compound	functional	remark	conduction band offset of the second layer with respect to the first layer [eV]
InGaAs (In fraction 0.75)/SiGe (Ge fraction 0.34375) on a (001) In₀.₁₅Ga₀.₈₅As substrate	ML-HSE06 with spin–orbit coupling	this method failed a lab check	0.16
Cd₀.₁₂₅Mg₀.₈₇₅S₀.₅Se₀.₅/MgSeTe (Te fraction 0.125) on a (001) InAs substrate	ML-HSE06 with spin–orbit coupling	this method failed a lab check	0.18
InAlAs (In fraction 0.0625)/CdSSe (Se fraction 0.125) on a (001) InP substrate	ML-HSE06 with spin–orbit coupling	this method failed a lab check	-0.79
In0.3125Ga0.6875As0.3125Sb0.6875/In0.8125Al0.1875As on InP(001)	ML-HSE06 with spin–orbit coupling	this method failed a lab check	-0.37
GaAs0.625Sb0.375/In0.125Ga0.875P on GaAs(110)	ML-HSE06 with spin–orbit coupling	this method failed a lab check	0.14
Al₀.₆₈₇₅Ga₀.₃₁₂₅P₀.₆₂₅Sb₀.₃₇₅/GaAsP (P fraction 0.0625) on a (001) GaAs substrate	ML-HSE06 with spin–orbit coupling	this method failed a lab check	-0.08
In0.75Ga0.25As/In0.4375Al0.3125Ga0.25As0.875Sb0.125 on In0.875Al0.125As(001)	ML-HSE06 with spin–orbit coupling	this method failed a lab check	0.42
ZnTe/Al0.125Ga0.875As0.625Sb0.375 on Hg0.25Mg0.75Se(001)	ML-HSE06 with spin–orbit coupling	this method failed a lab check	-0.91
SiGe (Ge fraction 0.90625)/Si on a (110) Ge substrate	ML-HSE06 with spin–orbit coupling	this method failed a lab check	-0.44
Sn/SiGe (Ge fraction 0.875) on a (001) InP substrate	ML-HSE06 with spin–orbit coupling	this method failed a lab check	-0.31
Ge/GaAsSb (Sb fraction 0.125) on a (001) AlAs substrate	ML-HSE06 with spin–orbit coupling	this method failed a lab check	-0.04
Sn/SiSn (Sn fraction 0.125) on a (001) Ge substrate	ML-HSE06 with spin–orbit coupling	this method failed a lab check	-0.46
ZnCdSe (Zn fraction 0.375)/AlSb on a (001) InP substrate	ML-HSE06 with spin–orbit coupling	this method failed a lab check	0.86
InP/In₀.₁₈₇₅Ga₀.₈₁₂₅As₀.₂₅P₀.₇₅ on a (110) Al₀.₈₁₂₅Ga₀.₁₈₇₅As substrate	ML-HSE06 with spin–orbit coupling	this method failed a lab check	0.27
ZnCdSe (Zn fraction 0.3125)/InGaAs (In fraction 0.3125) on a (110) GaAs substrate	ML-HSE06 with spin–orbit coupling	this method failed a lab check	0.14
InGaN (In fraction 0.125)/InAlN (In fraction 0.0625) on a (0001) GaN substrate	ML-HSE06 with spin–orbit coupling	this method failed a lab check	1.36
GaAs/ZnSeTe (Te fraction 0.25) on a (110) GaAs₀.₂₅P₀.₇₅ substrate	ML-HSE06 with spin–orbit coupling	this method failed a lab check	0.01
Si0.5Ge0.4375Sn0.0625/Si0.3125Ge0.5625Sn0.125 on Ge(001)	ML-HSE06 with spin–orbit coupling	this method failed a lab check	0.23
In₀.₂₅Ga₀.₇₅As₀.₄₃₇₅P₀.₅₆₂₅/Al₀.₅Ga₀.₅As₀.₇₅P₀.₂₅ on a (001) GaAs₀.₆₈₇₅P₀.₃₁₂₅ substrate	ML-HSE06 with spin–orbit coupling	this method failed a lab check	0.09
AlSb/In₀.₃₇₅Al₀.₆₂₅As₀.₈₇₅Sb₀.₁₂₅ on a (001) InAs substrate	ML-HSE06 with spin–orbit coupling	this method failed a lab check	-0.63
In0.5625Al0.4375As0.75P0.25/Hg0.125Zn0.875Se0.3125Te0.6875 on InP(001)	ML-HSE06 with spin–orbit coupling	this method failed a lab check	0.23
Zn0.75Mg0.25S0.8125Te0.1875/AlAs on ZnSe(001)	ML-HSE06 with spin–orbit coupling	this method failed a lab check	0.05
InP/AlGaAs (Al fraction 0.1875) on a (001) GaAs substrate	ML-HSE06 with spin–orbit coupling	this method failed a lab check	0.28
MgS/MgSTe (Te fraction 0.25) on a (001) In₀.₈₇₅Ga₀.₁₂₅As substrate	ML-HSE06 with spin–orbit coupling	this method failed a lab check	0.03